Machine-learning estimates, not calculations

Q: What does ML-estimated r²SCAN+rVV10 give for Fm-3m ZrO2(111) on Pm-3m KMgF3(110)?
A: The interfacial work of separation is 0.85 J/m².

Q: What does ML-estimated r²SCAN+rVV10 give for tetragonal LaCuOS (001) with a hexagonal CuAlO$_2$ (10-10) overlayer?
A: The interfacial work of separation is 0.74 J/m².

Task: estimate the ML-estimated r²SCAN+rVV10 result for Pnnm OsP2(010) on Fm-3m LiCl(100).
Answer: interfacial work of separation 0.31 J/m²

Task: estimate the ML-estimated r²SCAN+rVV10 result for cubic CaS (100) with a L-Mg$_2$NF (100) overlayer.
Answer: interfacial work of separation 0.57 J/m²

Task: estimate the ML-estimated r²SCAN+rVV10 result for the bismite-structured Bi$_2$O$_3$ (−101)–Na (110) interface (remark: this method failed a lab check: a work of adhesion's change between two substrates).
Answer: interfacial work of separation 0.77 J/m²

Q: What does ML-estimated r²SCAN+rVV10 give for the Sc-ended aluminium diboride-structured ScB$_2$ (11−21)–Cu$_3$Au (111) interface (remark: this method has passed no lab check, and failed one on pairs that react)?
A: The interfacial work of separation is 2.44 J/m².

Q: What does ML-estimated r²SCAN+rVV10 give for tetragonal NbP (101) with a hexagonal Co (10-11) overlayer?
A: The interfacial work of separation is 3.84 J/m².

Task: estimate the ML-estimated r²SCAN+rVV10 result for the rock salt-structured KBr (110)–La (001) interface (remark: this method failed a lab check: a work of adhesion's change between two substrates).
Answer: interfacial work of separation 0.47 J/m²

Q: What does ML-estimated r²SCAN+rVV10 give for Fm-3m HfN(100) on I-43m Ca4Al6O13(100) (remark: this method failed a lab check: work of separation)?
A: The interfacial work of separation is 2.44 J/m².

Q: What does ML-estimated r²SCAN+rVV10 give for P-3m1 Ti2O(01-11) on Cmcm Zr3AlN(001)?
A: The interfacial work of separation is 2.82 J/m².

Task: estimate the ML-estimated r²SCAN+rVV10 result for orthorhombic LaRh (010) with a bcc Na (110) overlayer.
Answer: interfacial work of separation 0.65 J/m²

Q: What does ML-estimated r²SCAN+rVV10 give for orthorhombic CoGe$_2$ (110) with an orthorhombic Hf$_3$AlN (021) overlayer?
A: The interfacial work of separation is 3.98 J/m².

Task: estimate the ML-estimated r²SCAN+rVV10 result for rhombohedral Sb (01-15) with a pyrite-type PdAs$_2$ (111) overlayer.
Answer: interfacial work of separation 1.29 J/m²

Task: estimate the ML-estimated r²SCAN+rVV10 result for I41/amd Zr9S2(101) on R-3m RbTmS2(10-14) (remark: this method failed a lab check: work of separation).
Answer: interfacial work of separation 1.64 J/m²

Task: estimate the ML-estimated r²SCAN+rVV10 result for cubic C (110) with a tetragonal BaZrN$_2$ (001) overlayer.
Answer: interfacial work of separation 1.03 J/m²

Task: estimate the ML-estimated r²SCAN+rVV10 result for hexagonal LaZn$_5$ (10-10) with a B2 TiRe (111) overlayer.
Answer: interfacial work of separation 3.94 J/m²

Task: estimate the ML-estimated r²SCAN+rVV10 result for rhombohedral SrSn$_2$As$_2$ (0001) with a monoclinic Pt$_6$Si$_5$ (001) overlayer.
Answer: interfacial work of separation 1.55 J/m²

Task: estimate the ML-estimated r²SCAN+rVV10 result for the Co2Si-structured Ni$_2$Si (101)–Al (001) interface (remark: this method has passed no lab check, and failed one on pairs that react).
Answer: interfacial work of separation 3.19 J/m²

Q: What does ML-estimated r²SCAN+rVV10 give for Pm-3m Ti3AlN(111) on Fm-3m ThP(100)?
A: The interfacial work of separation is 2.45 J/m².

Q: What does ML-estimated r²SCAN+rVV10 give for the TiO2-ended cubic perovskite-structured SrTiO$_3$ (001)–Ga (010) interface (remark: this method failed a lab check: a work of adhesion's change between two substrates)?
A: The interfacial work of separation is 0.78 J/m².

Q: What does ML-estimated r²SCAN+rVV10 give for P4/mmm FePt(001) on Fm-3m Cu(111)?
A: The interfacial work of separation is 3.79 J/m².

Task: estimate the ML-estimated r²SCAN+rVV10 result for the delafossite-structured PdCoO$_2$ (01−12)–Pb (111) interface (remark: this method has passed no lab check, and failed one on pairs that react).
Answer: interfacial work of separation 1.24 J/m²

Q: What does ML-estimated r²SCAN+rVV10 give for P42/mbc SeO2(100) on Fm-3m RbH(100)?
A: The interfacial work of separation is 0.63 J/m².

Q: What does ML-estimated r²SCAN+rVV10 give for zircon-type ZrSiO$_4$ (110) with an orthorhombic Te$_2$SO$_7$ (010) overlayer?
A: The interfacial work of separation is 0.33 J/m².